Estimates, from a fitted model

Summary
Pt0.02Sc0.98B1.97
ML-estimated C44: 200 GPa
The ML-estimated stiffness coefficient C44 of ZrNi12 is 96 GPa at ambient temperature.
In addition, the ML-estimated elastic constant C44 of Dy0.94Al0.06 is 22.3 GPa.